Machine-learning estimates (not first-principles results):

Calculations on orthorhombic ZnSr3Ba3Si4O15 (Pmn2_1) with ML-r2SCAN yield a high-frequency dielectric constant ε∞ (r2SCAN) of 3.0.
Calculations on monoclinic GaMg2SbN4 (Pc) with ML-r2SCAN yield a high-frequency dielectric constant ε∞ (r2SCAN) of 5.1.
Calculations on tetragonal Cd6Na2Te7 (P4_2nm) with ML-r2SCAN yield a high-frequency dielectric constant of 6.6.
Calculations on monoclinic Tb2SrSi3O10 (P2_1/m) with ML-r2SCAN yield a high-frequency dielectric constant of 3.0.
Calculations on orthorhombic AgCaSF (Pcca) with ML-r2SCAN yield a high-frequency dielectric constant of 4.7.
Calculations on trigonal MgErFrCl6 (P312) with ML-HSE06, on the structure from r2SCAN+rVV10 yield a high-frequency dielectric constant (HSE06) of 2.5.
Calculations on orthorhombic Al2SrO4 (Ama2) with ML-r2SCANh yield a high-frequency dielectric constant of 2.7.
Calculations on Li3VTe2Se2 (P1) with ML-r2SCAN yield a high-frequency dielectric constant ε∞ (r2SCAN) of 5.8.